compound  space group  method  result
Rb<sub>3</sub>YSe<sub>3</sub>  P2<sub>1</sub>3, No. 198  ML-r²SCAN+rVV10  hole mass 7.5 m_e
Sn<sub>5</sub>PoSe<sub>4</sub>  I4, No. 79  ML-r²SCAN+rVV10  hole mass 0.145 m_e
strontium aluminosilicate  P-1, No. 2  ML-r2SCAN  hole mass 10.7 m_e
Na<sub>6</sub>Hf<sub>7</sub>U<sub>3</sub>TcO<sub>28</sub>  P-1, No. 2  ML-r2SCAN  hole mass 14.5 m_e
Tl<sub>2</sub>ZnPaS<sub>4</sub>  Cc, No. 9  ML-r²SCAN+rVV10  hole mass 24.9 m_e
Cs3MoS3  C2/m  ML-r²SCAN+rVV10, averaged at 300 K  mean hole mass 4.6 mₑ
CsBiCo<sub>2</sub>Cl<sub>8</sub>  R-3, No. 148  ML-r²SCAN+U+rVV10  hole mass 14.7 m_e
Ba3IrO5  P-43m  ML-r2SCAN  hole mass 5.4 m_e
Rb<sub>3</sub>MnO<sub>4</sub>  Imm2, No. 44  ML-r²SCAN+U+rVV10  hole mass 7.2 m_e
Sr<sub>2</sub>LaTaO<sub>6</sub>  P2<sub>1</sub>/c, No. 14  ML-r2SCAN  hole mass 5.0 m_e
CsNaPbF<sub>6</sub>  P312, No. 149  ML-r2SCAN  hole mass 23.4 m_e
C<sub>18</sub>H<sub>10</sub>F<sub>12</sub>Br<sub>2</sub>N<sub>2</sub>  P-1, No. 2  ML-r²SCAN+rVV10  hole mass 7.8 m_e